| formula | symmetry | theory | result |
|---|---|---|---|
| MoSO₅F₂ | Fmm2 | ML-DFT-r2SCAN | effective hole mass 7.1 mₑ |
| La₂AgSbO₆ | P-43n | ML-r2SCAN, averaged at 300 K, over all directions | mean hole effective mass mh* 3.8 mₑ |
| Cs5Ga3Se7 | C2/m | ML-r2SCAN+rVV10 | effective hole mass 4.7 mₑ |
| brownmillerite dicalcium aluminate | - | ML-r2SCAN+rVV10 | effective hole mass 1.16 mₑ |